ML-r2SCAN predicts that LaYNi4 in F-43m has an intrinsic resistivity at 300 K of 28.6 μΩ cm. ML-r2SCAN gives crystalline BiTi on a-HfO2 (remark: a learned potential made the glass) an ideal work of separation with unrelaxed surfaces of 1.61 J m⁻². ML-r2SCAN predicts that Na2PbS2 in C2/c has an ion-clamped dielectric constant of 5.23. ML-r2SCAN predicts that the (105) surface of Ca5Ga2Sb in I4/mcm has an E_ads of CO (r2SCAN) of -1.58 eV. ML-r2SCAN+rVV10 predicts that Cd3Fr12S4Te5 in #5 has a predicted energy gap of 1.81 eV. ML-r2SCAN+rVV10 predicts that the radium bismuth tin sulfide RaBi2SnS6 in #146 has a hole eff. mass of 0.86 m0. an ML model of the study of adsorption in HSE06 (starting from r2SCAN+rVV10's structures) predicts that the (103) face of yttrium gold telluride YAuTe2 in #113 has a S adsorption energy (HSE06) of -0.30 eV. ML-r2SCAN+rVV10 gives CoS4Sb2 in #12 a formation energy from the elements of -0.33 eV per atom. ML-r2SCAN+rVV10 predicts that a-Se74As20Ge6 (remark: a learned potential made the glass) has a material density of 4.29 g/cm3. ML-HSE06 predicts that In on Ga's site in Ga4AsP3 in P-43m (remark: further charges may be stable) has a (0/−) acceptor level above the valence band of 2.26 eV. ML-r2SCAN+rVV10 predicts that the TaSe2 bilayer (remark: this method failed a lab check) has a reversible work of separation per unit interface area of 0.359 J m⁻². ML-r2SCAN predicts that LiNi2Sn intermetallic in #59 has a shear modulus of 42.1 GPa. ML-r2SCAN+rVV10 predicts that bilayer CrCuP2Se6 (remark: this method failed a lab check) has a reversible work of separation per unit interface area of 0.274 J m⁻². ML-r2SCAN+rVV10 with HSE06 band edges predicts that Pm-3m KZnF3(110) on P21/c LaTaO4(100) has a valence band offset ΔE_v (positive if lower in LaTaO4) of -1.50 eV. ML-HSE06 predicts that F_O in orthorhombic O12Sc2W3 (remark: further charges may be stable) has a (0/−) acceptor level above the valence band of 5.42 eV. ML-r2SCAN+rVV10 gives the ScOCl bilayer (remark: this method failed a lab check) a reversible work of separation per unit interface area of 0.209 J m⁻². ML-r2SCAN predicts that LaY2Au intermetallic in #62 has a formation energy from the elements of -0.49 eV per atom. an ML model of the study of a defect (r2SCAN, against HSE06's band edges) gives Pt_Ru in O4RuSi in #65 (remark: further charges may be stable) a ΔE_f of the defect at midgap under optimal growth conditions for its formation of 0.42 eV. ML-r2SCAN gives a-SiO2-SrO-ZrO2-Al2O3 (37.9 mol% SrO, 15.8 mol% ZrO2 and 5.3 mol% Al2O3, balance SiO2) (remark: a learned potential made the glass) a low-frequency dielectric constant of 10.1. ML-HSE06 gives CoNi12Pt3 intermetallic in #123 a predicted energy gap of 0.00 eV. ML-r2SCAN+rVV10 predicts that MgCN2(01-12) with a Pt(110) overlayer (remark: this method failed a lab check) has a work of separation (WoS) of 1.07 J m⁻². ML-r2SCAN, quasi-harmonic to first order predicts that N2O3Ti3 in #63 has a r2SCAN-calculated average linear thermal expansivity at room temperature of 6.6 ×10⁻⁶ K⁻¹. ML-r2SCAN+rVV10 predicts that AlTaO4(010) with a Mg(0001) overlayer, fit 4 (remark: this method failed a lab check) has a work of separation (WoS) of 0.86 J m⁻². ML-r2SCAN predicts that the barium indium oxide Ba8In8O19 in #26 has a static ε_r of 16.9. ML-r2SCAN predicts that the (001) face of bismuth magnesium gallium sulfide BiMgGaS4 in #74 has an ionization energy of 5.79 eV. ML-r2SCAN+rVV10 with HSE06 band edges predicts that Cu3Au(111) on ZrO2(001) (baddeleyite structure) has a Schottky barrier height for electrons of 1.35 eV. ML-r2SCAN+rVV10 gives KTlPuBr6 in P-31c an electron effective mass m* of 24.7 m0. an ML model of a dielectric-dependent hybrid+SOC predicts that PbSnxTi1−xO3 (x = 0.25)/SrZrO3 on a (001) AgNbO3 substrate (remark: this method failed a lab check) has a valence band offset ΔE_v (positive if lower in SrZrO3) of 1.35 eV. ML-r2SCAN gives Ca3InLaN9P3 in #4 an electron effective mass m* of 0.98 m0. ML-HSE06 predicts that Bi2ZrTiO7 in F222 has an ion-clamped dielectric constant of 5.27. ML-r2SCAN+U and HSE06 predicts that the bismuth aluminum chromium oxide Bi4Al7CrO18 in #3 has an ion-clamped dielectric constant of 4.04. ML-r2SCAN+rVV10 predicts that a-Ta82Si15Se3 (remark: a learned potential made the glass) has a material density of 14.62 g/cm3.